Properties predicted by machine learning for materials that may not exist (not calculations).

With ML-r2SCAN meta-GGA, we obtain for a HfGe contact on Ga2AsP(001) a γ_int of 0.6 J m⁻².

With ML-r2SCAN meta-GGA, we obtain for an YIn contact on AlGaSb2(001) a γ_int of -0.5 J m⁻².